Estimates for ideal, clean interfaces

hexagonal VB2 (10-11)/L10 NbIr (110); surrogate r2SCAN+rVV10; work of separation: 4.71 J/m^2
Fdd2 PdF4(010) on P4/nmm AgLaOS(001); surrogate r2SCAN+rVV10; work of separation: 1.75 J/m^2